Surrogate-model predictions for real and hypothetical materials (not first-principles results).

[ML-r²SCAN, quasi-harmonic to first order] KVO3·H2O in No. 62: mean linear thermal expansion coefficient at room temperature from r2SCAN = 24.4 10⁻⁶/K